Task: estimate the ML-r2SCAN with HSE06 band edges result for InGaP2 (110) with a Ti3Pd5 overlayer (remark: this method failed a lab check).
Answer: electron injection barrier 0.78 eV

Q: What does ML-r2SCAN+rVV10 with HSE06 band edges give for single-layer PtS2 on a Ru (10-11) electrode (remark: this method failed a lab check)?
A: The electron injection barrier is 1.42 eV.

Q: What does ML-r2SCAN+rVV10 with HSE06 band edges give for the FeNi3 (110) (Pm-3m)/HgCdTe2 (112) (P-4m2) [zincblende (110)] contact (remark: this method failed a lab check)?
A: The electron injection barrier is -0.37 eV.

Task: estimate the ML-DFT-r2SCAN result for the Mn–Hf antisite pair in HfLa2MnS6 in P21/c (charge: 0).
Answer: energy cost of swapping two nearby atoms 0.70 eV

Q: What does ML-r2SCAN+rVV10 give for the corundum-type In2O3 (01−12)/Zn (0001) interface (remark: this method failed a lab check)?
A: The work of separation (WoS) is 1.24 J/m^2.

Q: What does ML-r2SCAN with HSE06 band edges give for Zr2Si on N-terminated diamond(001) (remark: this method failed a lab check)?
A: The electron injection barrier is 3.47 eV.

Task: estimate the ML-r2SCAN+rVV10 result for the (20-1) surface plane of BaCu2SSe3Sn in Cm.
Answer: surface energy 0.55 J/m^2

Q: What does ML-DFT-r2SCAN give for Nd6O12U in R-3?
A: The modulus of rigidity is 57 GPa.